Machine-learning estimates, not calculations

compound & theory & remark & work of separation [J/m²] \\
\hline
Im$\bar{3}$m Nb(100) on top of P6/mmm YCu$_5$(0001) & ML-r2SCAN+rVV10 & - & 3.33 \\
I4/mcm Pt$_3$Ge(101) on top of R$\bar{3}$m KLaTe$_2$(0001) & ML-r2SCAN+rVV10 & this method failed a lab check: work of separation & 0.4 \\
P6$_2$22 NbGe$_2$(0001) on top of R3m MoS$_2$(0001) & ML-r2SCAN+rVV10 & this method failed a lab check: work of separation & 0.73 \\
Fm$\bar{3}$m Ir(111) on top of R$\bar{3}$m RbHoSe$_2$(10$\bar{1}$4) & ML-r2SCAN+rVV10 & this method failed a lab check: work of separation & 1.43 \\
P42/mnm CrO2(100) on Fm-3m Pb(111) & ML-r2SCAN+rVV10 & - & 1.06 \\
Pbam Ca$_2$SnO$_4$(010) on top of R$\bar{3}$ CaSnO$_3$(0001) & ML-r2SCAN+rVV10 & - & 1.15 \\
Pm$\bar{3}$m HoTl(110) on top of Fd$\bar{3}$m Si(110) & ML-r2SCAN+rVV10 & this method failed a lab check: work of separation & 2.56 \\
Pm-3m YbHg(110) on P-4m2 InGaSb2(100) [zincblende (110)] & ML-r2SCAN+rVV10 & this method failed a lab check: work of separation & 1.51 \\